According to ML-r2SCAN+rVV10, melt-quenched amorphous MgO-Nb2O5 (molar ratio 69.3:30.7) (remark: a learned potential made the glass) has a mean bond length of 2.003 Å.

At the ML-r2SCAN+rVV10 level, melt-quenched amorphous C61Zn39 (1.864 g/cc) (remark: a learned potential made the glass) shows a mean bond length of 1.891 Å.

At the ML-r2SCAN+rVV10 level, amorphous Hf64Ti26Sc10 oxide (remark: a learned potential made the glass) shows a mean bond length of 2.069 Å.

According to ML-r2SCAN+rVV10, melt-quenched amorphous Si0.67Ca0.33ON0.45 (remark: a learned potential made the glass) has a mean bond length of 1.998 Å.

According to ML-r2SCAN+rVV10, amorphous N64Sb36 oxide (remark: a learned potential made the glass) has a mean bond length of 1.864 Å.

According to ML-r2SCAN+rVV10, amorphous Cu52Si25Ta23 oxynitride with 43% N (remark: a learned potential made the glass) has a mean bond length of 2.020 Å.

According to ML-r2SCAN+rVV10, melt-quenched amorphous B18C77Si5 (3.052 g/cc) (remark: a learned potential made the glass) has a mean bond length of 1.594 Å.

At the ML-r2SCAN+rVV10 level, melt-quenched amorphous SiO2-ZnO-WO3 (molar ratio 50:38:12) (remark: a learned potential made the glass) shows a mean bond length of 1.785 Å.